monoclinic Sr$_{2}$LaNbO$_{6}$ (P2$_{1}$/c) by ML-DFT (r2SCAN) => cohesion energy 6.4 eV/atom
monoclinic Sr$_{6}$ZnRu$_{2}$O$_{12}$ (C2/m) by ML-r²SCAN and HSE06 => sub-bandgap reflectance 0.14
monoclinic Ba$_{5}$Al$_{6}$O$_{14}$ (P2$_{1}$/c), (1 0 1) facet by ML-DFT (r2SCAN) => occupied surface-state level above the bulk VBM 0.37 eV
tetragonal LaF$_{5}$ (I4/m) by ML-r²SCAN+rVV10 shifted to the HSE06 gap => refractive index for 589 nm light polarised normal to the c axis 1.6